Approximate values from a learned model:

According to ML-r²SCAN, Mg$_2$Zn$_2$GaP$_4$Ru$_{10}$Rh (No. 99) has a plasma frequency ω$_p$ of 4.42 eV.
According to ML-r²SCAN, ZnSn$_6$Bi$_2$Ir$_6$Au$_3$ (No. 162) has a plasma frequency ω$_p$ of 4.12 eV.
According to ML-r²SCAN, TiNiPd$_2$ (No. 194) has a plasma frequency ω$_p$ of 2.41 eV.
At the ML-r2SCAN+rVV10 level, Pd$_6$Ga$_2$Sb (No. 225) shows a plasma frequency ω$_p$ of 5.00 eV.
At the ML-r²SCAN level, Sc4GeSe2S (P2/m) shows a plasma frequency ω$_p$ of 3.99 eV.
At the ML-r2SCAN+rVV10 level, CdGaAsO (No. 1) shows a plasma frequency ω$_p$ of 0.99 eV.
According to ML-r²SCAN, Hf2OP (P21/m) has a plasma frequency ω$_p$ of 3.44 eV.
According to ML-r²SCAN, NbIrZnSi (No. 216) has a plasma frequency ω$_p$ of 2.03 eV.